Estimates, from a fitted model

For each compound: ML-estimated E_g [eV]; ML-estimated highest Γ-point phonon frequency [cm⁻¹]
Tb0.5Er0.5SbPd [F-43m] 0.18, 185
PrBeAsO 1.9, 653
B5F2H4Si 6.0, 2722
Ca3.6Sr0.4As2O 1.8, 394
As4Cd3Rb6Se24Si6 2.2, 458
CsGaO3 4.2, 862
LaCr0.8S0.2O [Cmce] 0.61, 501
barium holmium tantalate 4.5, 816
Na2AgBiBr5.76I0.24 2.3, 189
CsEuSi0.8Ge0.2S4 1.9, 549
B2O6TiZn 3.8, 1224
CeClN 2.8, 608
SiGeS4 3.6, 538
BNd3O9Se [P6_3] 4.5, 1180
Ba2GeS2Se2 2.7, 392
Cu2Sn0.63Si0.37S3 1.4, 511